1T'-molybdenum ditelluride, neutral V_Te center, Te-rich regime
functional: ML-r2SCAN+rVV10
net moment change: 0.00 μ_B

AgInO(AsO4) (P3m1)
functional: ML-DFT (r2SCAN)
effective mass of the electron polaron: 4.00 m_0